Estimated by a model fitted to DFT

Within ML-estimated r²SCAN+rVV10, Fm-3m Ag(110) on R-3m GeSb2Te4(0001) (remark: this method failed a lab check: work of separation) is found to have a work of separation W<sub>sep</sub> of 0.88 J m-2.
Within ML-estimated r²SCAN+rVV10, a P6<sub>3</sub>/mmc Ti<sub>3</sub>SiC<sub>2</sub>(10-12)/Pnma PtSi(100) junction is found to have a work of separation W<sub>sep</sub> of 2.78 J m-2.
a P2/c ScNbO<sub>4</sub>(010)/Pna2<sub>1</sub> CdP<sub>2</sub>(010) junction was studied in ML-estimated r²SCAN+rVV10, where its work of separation W<sub>sep</sub> equals 0.6 J m-2.
Within ML-estimated r²SCAN+rVV10, a R-3m BaSiF<sub>6</sub>(10-10)/I-42d CuInSe<sub>2</sub>(110) junction is found to have a work of separation W<sub>sep</sub> of 0.19 J m-2.
Within ML-estimated r²SCAN+rVV10, an I4/mcm Cr<sub>5</sub>B<sub>3</sub>(101)/C2/m Al<sub>2</sub>O<sub>3</sub>(100) junction (remark: this method failed a lab check: work of separation) is found to have a work of separation W<sub>sep</sub> of 1.33 J m-2.
a Cmcm TiSi<sub>2</sub>(001)/Pm-3m YPd<sub>3</sub>(100) junction was studied in ML-estimated r²SCAN+rVV10, where its work of separation W<sub>sep</sub> equals 3.55 J m-2.
a R-3m KErS<sub>2</sub>(10-14)/R-3 MgPdF<sub>6</sub>(01-12) junction was studied in ML-estimated r²SCAN+rVV10, where its work of separation W<sub>sep</sub> equals 0.91 J m-2.
Within ML-estimated r²SCAN+rVV10, a Fm-3m HoTe(100)/P4mm PbTiO<sub>3</sub>(210) junction (remark: this method failed a lab check: work of separation) is found to have a work of separation W<sub>sep</sub> of 1.85 J m-2.
a R-3m RbLuO<sub>2</sub>(10-14)/Fm-3m GeTe(111) junction was studied in ML-estimated r²SCAN+rVV10, where its work of separation W<sub>sep</sub> equals 0.8 J m-2.
a R-3m Y<sub>2</sub>C(0001)/P-3m1 Ti<sub>2</sub>O(01-11) junction was studied in ML-estimated r²SCAN+rVV10, where its work of separation W<sub>sep</sub> equals 1.96 J m-2.
a Fm-3m PbS(111)/P6<sub>3</sub>/mmc Li<sub>3</sub>P(0001) junction was studied in ML-estimated r²SCAN+rVV10, where its work of separation W<sub>sep</sub> equals 1.06 J m-2.
Within ML-estimated r²SCAN+rVV10, cubic Pd(111) on a rhombohedral LiCoO2(10-14) substrate (remark: this method failed a lab check: work of separation) is found to have a work of separation W<sub>sep</sub> of 1.72 J m-2.